Estimates, from a fitted model

Columns: ML-estimated lattice constant a [Å]; ML-estimated Debye temperature [K]
Er₂GaN₂ (space group #139) 3.551, 350
CaCdCo₂ (space group #225) 6.54, 280
Ta4NbIr2 (space group Fd-3m) 7.16, 300
Re₃P₇ (space group #229) 6.44, 530
CaFe₀.₄Rh₁.₆Si₂ (space group #139) 4.253, 390
YbNiPd₄ (space group #216) 5.300, 270
Ta₀.₉Mn₂.₁Sn₂S₂ (space group #166) 4.166, 260
SrLiZr₂F₁₁ (space group #87) 8.07, 330
KBaPdBr₆ (space group #150) 8.87, 130
SrCo₁.₈Zn₀.₂AsVO₈ (space group #148) 6.93, 390
Bi₃SrLiMnO₈ (space group #139) 5.361, 290
Fe0.2Ti0.8B2 (space group P6/mmm) 3.425, 1100
W2P3 (space group P63/mmc) 3.830, 480
NaCu (space group #216) 4.746, 210
Ce₄W₂O₁₁ (space group #86) 6.87, 370
Y2FeGa4Ge2 (space group I4/mmm) 4.132, 310